AgIn15Se16S8 (P1); ML-DFT (r2SCAN); polaron binding energy E_pol (electron): 22 meV
Ho₂O₂(SO₄) (holmium oxysulfate) (C2/c); ML-DFT (r2SCAN); polaron binding energy E_pol (electron): 206 meV
CuInW2O8 (C2/c); ML-DFT (r2SCAN); polaron binding energy E_pol (electron): 98 meV
Ag2 O4 Zn1 (Fddd); ML-DFT (r2SCAN); polaron binding energy E_pol (electron): 32 meV
C12H10O2S2 (P21/c); ML-r2SCAN+rVV10 and r2SCAN; polaron binding energy E_pol (electron): 85 meV
Al2InAs2P (P21/c); ML-DFT (r2SCAN); polaron binding energy E_pol (electron): 13 meV
Bi1 Ga1 O6 Sr3 (P2₁/c); ML-DFT (r2SCAN); polaron binding energy E_pol (electron): 173 meV
Li₂BeF₄ (FLiBe) (P2₁/c); ML-DFT (r2SCAN); polaron binding energy E_pol (electron): 290 meV
As1 Na4 Sb1 Zn1 (Ibam); ML-r2SCAN+rVV10 and r2SCAN; polaron binding energy E_pol (electron): 21 meV
GaSnSbO6 (P-31c); ML-DFT (r2SCAN); polaron binding energy E_pol (electron): 76 meV
Y2Tl2O2TeSe (P4mm); ML-DFT (r2SCAN); polaron binding energy E_pol (electron): 40 meV
LiSbF₆ (lithium hexafluoroantimonate) (R3̄); ML-DFT (r2SCAN); polaron binding energy E_pol (electron): 260 meV
Ba3 In1 La1 Te6 (R3̄c); ML-r2SCAN+rVV10 and r2SCAN; polaron binding energy E_pol (electron): 24 meV
BaSr2Np2ScO12 (P-1); ML-r2SCAN+rVV10 and r2SCAN; polaron binding energy E_pol (electron): 275 meV
Ba2 O6 Sb1 Ta1 (P1̄); ML-DFT (r2SCAN); polaron binding energy E_pol (electron): 154 meV
Cl1 Ge1 N1 (Cmc2₁); ML-r2SCAN+rVV10 and r2SCAN; polaron binding energy E_pol (electron): 60 meV